Surrogate-model predictions

Formula & Case & Theory & Result \\
\hline
β-Ga2O3 & Mo_Ga substitution next to a nitrogen interstitial & ML-estimated HSE06 & binding energy of the complex formed via Mo_Ga(+2) + N_i(+2) → Mo_Ga–N_i(+4) -1.24 eV \\
wurtzite GaN & nearest-neighbour pair of the Zr_Ga substitutional defect and Be at an interstitial site & surrogate HSE06 & energy lowering upon pairing, Zr_Ga(+1) + Be_i(+2) → Zr_Ga–Be_i(+3) -0.85 eV \\
diamond cubic elemental silicon & complex of interstitial vanadium and substitutional Ni & estimated HSE06 hybrid DFT & binding energy of the complex for Ni_Si⁻¹ + vanadiumᵢ⁺¹ → (Ni_Si–vanadiumᵢ)⁰ (positive means attraction) 1.41 eV \\
crystalline InGaZnO4, with Ga and Zn ordered in rows & nearest-neighbour pair of Sb occupying one Zn site and Hf substituting for In & ML-estimated HSE06 & binding energy for all-neutral constituents -0.13 eV \\